These calculated values have been blurred a little, so none is exact.

Modelling the Rh host with O solute at T = 500 K with approximate r²SCAN, one finds that the free energy change per solute atom on segregation from the bulk to grain boundaries is -1.22 eV.
Note on the Ta host with Ru solute at T = 700 K: free energy change per solute atom on segregation from the bulk to grain boundaries with approximate r²SCAN is about -0.2 eV.
If you need the free energy change per solute atom on segregation from the bulk to grain boundaries for Ir in Ag at 550 K, approximate r²SCAN gives about 0.1 eV.
Property: free energy change per solute atom on segregation from the bulk to grain boundaries; system: the Ti host with As solute at T = 900 K; approximate r²SCAN value: -0.3 eV.
The approximate r²SCAN functional places the free energy change per solute atom on segregation from the bulk to grain boundaries for the Co host with Ga solute at T = 750 K at about -0.41 eV.
According to approximate r²SCAN, the free energy change per solute atom on segregation from the bulk to grain boundaries for the Ir host with B solute at T = 650 K equals -1.67 eV.
Method: approximate r²SCAN; property: free energy change per solute atom on segregation from the bulk to grain boundaries; structure: Ti in Co at 650 K; value: about -0.5 eV.
For reference, the approximate r²SCAN free energy change per solute atom on segregation from the bulk to grain boundaries for the Ni host with K solute at T = 750 K is about -1.95 eV.
For the Al host with Bi solute at T = 700 K, we find the approximate r²SCAN free energy change per solute atom on segregation from the bulk to grain boundaries to be -1.12 eV.
Here the free energy change per solute atom on segregation from the bulk to grain boundaries for the Ta host with Ge solute at T = 650 K is given by approximate r²SCAN as about -1.5 eV.
As for the Mo host with In solute at T = 750 K, the free energy change per solute atom on segregation from the bulk to grain boundaries with approximate r²SCAN comes out at -0.69 eV.
Approximate r²SCAN puts the free energy change per solute atom on segregation from the bulk to grain boundaries for the Al host with vanadium solute at T = 850 K at about 0.10 eV.
For the free energy change per solute atom on segregation from the bulk to grain boundaries of the Ru host with Pd solute at T = 500 K, approximate r²SCAN yields -0.6 eV.
